Task: estimate the ML-r2SCAN+rVV10 with HSE06 band edges result for the Bi2Ir2O7(100)/CdCl2(0001) interface (remark: this method failed a lab check).
Answer: electron Schottky barrier 0.2 eV

Task: estimate the ML-DD-r2SCANH with spin-orbit coupling result for MgGaF5 (C2221).
Answer: estimated band gap Eg 11.3 eV